{"formula": "TaH6C2O2Br3", "sg": "P-1", "xc": "ML-r2SCAN, quasi-harmonic to first order", "mean linear thermal expansion at 300 K by r2SCAN [10⁻⁶/K]": 27.9}
{"formula": "TiPd4Zn3", "sg": "P2_1/m", "xc": "ML-r2SCAN, quasi-harmonic to first order", "mean linear thermal expansion at 300 K by r2SCAN [10⁻⁶/K]": 13.9}
{"formula": "HfMn2AgW2", "sg": "Cmcm", "xc": "ML-r²SCAN", "mean linear thermal expansion at 300 K [ppm/K]": 8.3}
{"formula": "Gd6Zn23", "sg": "Fm-3m", "xc": "ML-r2SCAN, quasi-harmonic to first order", "mean linear thermal expansion at 300 K by r2SCAN [10⁻⁶/K]": 17.5}
{"formula": "Hf2ScCoN4", "sg": "Pmmn", "xc": "ML-r2SCAN, quasi-harmonic to first order", "mean linear thermal expansion at 300 K by r2SCAN [10⁻⁶/K]": 6.5}
{"formula": "Mg4PdO5", "sg": "P4_2/m", "xc": "ML-r2SCAN, quasi-harmonic to first order", "mean linear thermal expansion at 300 K by r2SCAN [10⁻⁶/K]": 10.3}
{"formula": "FeCoN2", "sg": "Pna2_1", "xc": "ML-r²SCAN", "mean linear thermal expansion at 300 K [ppm/K]": 4.2}
{"formula": "MnBiO3", "sg": "Cmcm", "xc": "ML-r2SCAN, quasi-harmonic to first order", "mean linear thermal expansion at 300 K by r2SCAN [10⁻⁶/K]": 10.6}
{"formula": "Cu3SnGeBiSe6", "sg": "I-42m", "xc": "ML-r²SCAN", "mean linear thermal expansion at 300 K [ppm/K]": 10.1}
{"formula": "TiGa3", "sg": "Cmm2", "xc": "ML-r²SCAN", "mean linear thermal expansion at 300 K [ppm/K]": 13.1}
{"formula": "Ga2S3", "sg": "I4_1/amd", "xc": "ML-r²SCAN", "mean linear thermal expansion at 300 K [ppm/K]": 11.0}
{"formula": "C6H6N2S", "sg": "P21/c", "xc": "ML-r2SCAN, quasi-harmonic to first order", "mean linear thermal expansion at 300 K by r2SCAN [10⁻⁶/K]": 23.8}
{"formula": "Ga4Sb3N", "sg": "P-43m", "xc": "ML-r²SCAN", "mean linear thermal expansion at 300 K [ppm/K]": 7.9}
{"formula": "FeCu", "sg": "P4/mmm", "xc": "ML-r2SCAN, quasi-harmonic to first order", "mean linear thermal expansion at 300 K by r2SCAN [10⁻⁶/K]": 13.9}
{"formula": "AlAsO4", "sg": "C2/m", "xc": "ML-r2SCAN+U", "mean linear thermal expansion at 300 K [ppm/K]": 4.7}
{"formula": "Y3TiCo4", "sg": "Im-3m", "xc": "ML-r2SCAN, quasi-harmonic to first order", "mean linear thermal expansion at 300 K by r2SCAN [10⁻⁶/K]": 11.2}